## AuIn2/InGaAs2(001) stack
ML-r2SCAN with HSE06 band edges results
remark: this method failed a lab check
Schottky barrier height for electrons: 0.06 eV

## PtSn/4H-SiC(000-1) stack
ML-r2SCAN with HSE06 band edges results
remark: this method failed a lab check
Schottky barrier height for electrons: 1.18 eV

## TaV2 on Si(001)
ML-r2SCAN with HSE06 band edges results
remark: this method failed a lab check
Schottky barrier height for electrons: 0.44 eV

## TiGa3/Ge(110) stack
ML-r2SCAN with HSE06 band edges results
remark: this method failed a lab check
Schottky barrier height for electrons: 0.53 eV

## TiRu/diamond(001) stack
ML-r2SCAN with HSE06 band edges results
remark: this method failed a lab check
Schottky barrier height for electrons: 4.16 eV

## Mo2N/6H-SiC(0001) stack
ML-r2SCAN with HSE06 band edges results
remark: this method failed a lab check
Schottky barrier height for electrons: 1.19 eV

## C49-TiSi2/AlN(10-10) stack
ML-r2SCAN with HSE06 band edges results
remark: this method failed a lab check
Schottky barrier height for electrons: 2.31 eV

## NiZn/c-BN(110) stack
ML-r2SCAN with HSE06 band edges results
remark: this method failed a lab check
Schottky barrier height for electrons: 2.68 eV

## Ti4P3/Si(111) stack, with segregated Al
ML-r2SCAN with HSE06 band edges results
remark: this method failed a lab check
Schottky barrier height for electrons: 0.40 eV

## PtSb/diamond(110) stack
ML-r2SCAN with HSE06 band edges results
remark: this method failed a lab check
Schottky barrier height for electrons: 4.14 eV

## VGe2 on CdZnTe2(110)
ML-r2SCAN with HSE06 band edges results
remark: this method failed a lab check
Schottky barrier height for electrons: 0.66 eV

## ScPd2Ga/N-terminated diamond(001) stack
ML-r2SCAN with HSE06 band edges results
remark: this method failed a lab check
Schottky barrier height for electrons: 3.47 eV

## W5Si3 on Si(110), with segregated Ir
ML-r2SCAN with HSE06 band edges results
remark: this method failed a lab check
Schottky barrier height for electrons: 0.69 eV

## YZn12/CdSe(0001) stack
ML-r2SCAN with HSE06 band edges results
remark: this method failed a lab check
Schottky barrier height for electrons: -0.32 eV

## Au5Sn/ZnS(110) stack
ML-r2SCAN with HSE06 band edges results
remark: this method failed a lab check
Schottky barrier height for electrons: 1.67 eV

## Ta2Si/H-terminated diamond(001) stack
ML-r2SCAN with HSE06 band edges results
remark: this method failed a lab check
Schottky barrier height for electrons: 4.86 eV

## LaRu2/GaSb(110) stack
ML-r2SCAN with HSE06 band edges results
remark: this method failed a lab check
Schottky barrier height for electrons: 0.30 eV

## W5Si3 on Si(001), with segregated Zr
ML-r2SCAN with HSE06 band edges results
remark: this method failed a lab check
Schottky barrier height for electrons: 0.47 eV

## Pd5In3 on c-BN(001)
ML-r2SCAN with HSE06 band edges results
remark: this method failed a lab check
Schottky barrier height for electrons: 3.38 eV

## CuAl2/ZnO(0001) stack
ML-r2SCAN with HSE06 band edges results
remark: this method failed a lab check
Schottky barrier height for electrons: -0.76 eV

## YGa6/ZnO(0001) stack
ML-r2SCAN with HSE06 band edges results
remark: this method failed a lab check
Schottky barrier height for electrons: -0.51 eV

## LaPt2/InAs(001) stack
ML-r2SCAN with HSE06 band edges results
remark: this method failed a lab check
Schottky barrier height for electrons: -0.63 eV

## Yb/6H-SiC(0001) stack
ML-r2SCAN with HSE06 band edges results
remark: this method failed a lab check
Schottky barrier height for electrons: 1.02 eV

## Ti2Ga on BP(110)
ML-r2SCAN with HSE06 band edges results
remark: this method failed a lab check
Schottky barrier height for electrons: 1.13 eV

## La3In/Si(110) stack, with segregated H
ML-r2SCAN with HSE06 band edges results
remark: this method failed a lab check
Schottky barrier height for electrons: 0.41 eV

## Ni2In3/c-BN(110) stack
ML-r2SCAN with HSE06 band edges results
remark: this method failed a lab check
Schottky barrier height for electrons: 2.40 eV

## ScAg/AlAs(110) stack
ML-r2SCAN with HSE06 band edges results
remark: this method failed a lab check
Schottky barrier height for electrons: 0.56 eV

## HfMo2/O-terminated diamond(001) stack
ML-r2SCAN with HSE06 band edges results
remark: this method failed a lab check
Schottky barrier height for electrons: 3.26 eV

## WSi2 on F-terminated diamond(110)
ML-r2SCAN with HSE06 band edges results
remark: this method failed a lab check
Schottky barrier height for electrons: 1.35 eV

## WNi4 on ZnO(000-1)
ML-r2SCAN with HSE06 band edges results
remark: this method failed a lab check
Schottky barrier height for electrons: 0.12 eV

## Nb3Rh/GaN(000-1) stack
ML-r2SCAN with HSE06 band edges results
remark: this method failed a lab check
Schottky barrier height for electrons: 0.87 eV

## ZrGe on ZnO(000-1)
ML-r2SCAN with HSE06 band edges results
remark: this method failed a lab check
Schottky barrier height for electrons: 0.17 eV